Output of a DFT surrogate for possibly hypothetical materials (not calculations)

We ran ML-HSE06 on BaSb2Te3S (P21) and found that its ε_inf is 12.6. When Ga2Mg6Ca7SrO20 (P1) is calculated with ML-r2SCAN+U, the electron effective mass is 2.75 mₑ. When a (110)-oriented surface of TiVC2 (titanium vanadium carbide) (P4/mmm) is calculated with ML-r²SCAN, the surface energy γ is 1.48 J m⁻². When P4/nmm LaOCl(001) on a P63/mmc SrGaAs(0001) substrate, lattice match 2 is calculated with ML-r2SCAN+rVV10 with HSE06 band edges, the valence band step from SrGaAs to LaOCl is -4.76 eV.